Surrogate-model predictions

When cubic LaRh2 (111) on a rhombohedral Ca2Pt3O8 (0001) substrate is calculated with ML-predicted r2SCAN+rVV10 (remark: this method failed a lab check: work of separation), the work of separation (WoS) is 2.32 J m⁻².
We ran ML-predicted r2SCAN+rVV10 on Cr(110) on HfSi2(111) (C49 structure) (remark: this method has passed no lab check, and failed one on pairs that react) and found that its interfacial cleavage energy is 4.2 J m⁻².
We ran ML-predicted r2SCAN+rVV10 on MAX-phase Ti2AlN (0001) on a trigonal PtSe2 (0001) substrate and found that its work of separation (WoS) is 2.79 J m⁻².
When Pnma HfSi(210) on Cmcm ScSi(001) is calculated with ML-predicted r2SCAN+rVV10, the work of separation (WoS) is 2.09 J m⁻².